Estimated by a model fitted to DFT

ML-predicted r²SCAN+rVV10 run on P4/mmm BaNb7O9(001) on P6/mmm TaB2(10-11) finished: work of separation = 1.3 J/m²
ML-predicted r²SCAN+rVV10 run on ZrSi (010) on a BiGaO3 (001) substrate (remark: this method failed a lab check: work of separation) finished: work of separation = 1.2 J/m²
ML-predicted r²SCAN+rVV10 run on AuZn (110) on a FeAl6 (100) substrate finished: work of separation = 2.3 J/m²
ML-predicted r²SCAN+rVV10 run on WSi2 (110) on a CoGa3 (111) substrate finished: work of separation = 2.6 J/m²
ML-predicted r²SCAN+rVV10 run on NiSi (011) on a 1T'-MoTe2 (001) substrate finished: work of separation = 0.8 J/m²
ML-predicted r²SCAN+rVV10 run on Pt (110) on a SrS2 (112) substrate (remark: this method failed a lab check: work of separation) finished: work of separation = 2 J/m²
ML-predicted r²SCAN+rVV10 run on YZn (110) on a FeAl3Si2 (001) substrate finished: work of separation = 3.1 J/m²
ML-predicted r²SCAN+rVV10 run on V (110) on a tetragonal GeO2 (110) substrate (remark: this method failed a lab check: work of separation) finished: work of separation = 3.3 J/m²